# ML estimates for possibly hypothetical materials (not calculations)

ML-r2SCAN with hybrid band edges run on amorphous Ga0.8Si0.2O1.6 on Si (remark: a learned potential made the glass; this method failed a lab check) finished: conduction-edge offset (barrier for electrons) = -0.1 eV
ML-r2SCAN and r2SCAN+rVV10 run on Ca2TeSe2 (No. 139) finished: static dielectric constant = 22
ML-r2SCAN+rVV10 run on potassium niobium thallium sulfide K4Nb3Tl3S15 (No. 29) finished: G = 9 GPa
ML-r2SCAN+rVV10 run on cubic SrTl (110)/cubic Mg3NF3 (100) stack (remark: this method failed a lab check) finished: work of separation = 0.6 J/m^2
ML-r2SCAN+rVV10 run on GeSe (Pnma), temperature: 300 finished: Tr(κL)/3 of the isotopically pure material at 300 K (BTE, r2SCAN functional) = 5 W m-1 K-1
ML-r2SCAN+rVV10 with HSE06 band edges run on film of orthorhombic YCuS2 (100) on cubic GaAs (110) finished: valence band lineup (film measured from the substrate) = -1.2 eV
ML-r2SCAN+rVV10 run on Sn3O2H2 (No. 60) finished: G = 12 GPa
ML-r2SCAN+rVV10 run on monolayer MoSe2 on Cu(110) finished: unrelaxed work of adhesion = 1.0 J/m^2
ML-HSE06 run on Ag2Zn3Mg3Ca5F24 (No. 163) finished: ε∞ = 2.2
an ML model of the study of adsorption in HSE06+D4 (starting from r2SCAN's structures) run on TiMg7 intermetallic (No. 139), (114)-oriented surface finished: CO adsorption energy (HSE06+D4) = -2.3 eV
ML-r2SCAN with HSE06 band edges run on V2AlC on Si(001), with segregated Au (remark: this method failed a lab check) finished: Schottky barrier to the conduction band = 0.5 eV
ML-r2SCAN run on amorphous Si53Nb36Zr8Ti3 oxide (remark: a learned potential made the glass) finished: static relative permittivity εr = 9
ML-r2SCAN run on silver nickel titanium sulfide Ag2NiTi2S6 (No. 162) finished: G = 21 GPa
ML-r2SCAN+rVV10 with HSE06 band edges run on film of hexagonal MoTe2 (0001) on trigonal CaCd2P2 (0001) finished: valence band lineup (film measured from the substrate) = -0.8 eV
ML-r2SCAN run on amorphous Al2O3 with a crystalline Nb3Mo metal gate, interfacial oxygen 2 nm⁻² (remark: a learned potential made the glass; this method failed a lab check) finished: effective metal work function = 4.0 eV
ML-r2SCAN run on non-crystalline germanium silicon oxynitride (Ge0.57Si0.43O1.479N0.347) (remark: a learned potential made the glass) finished: static relative permittivity εr = 6.1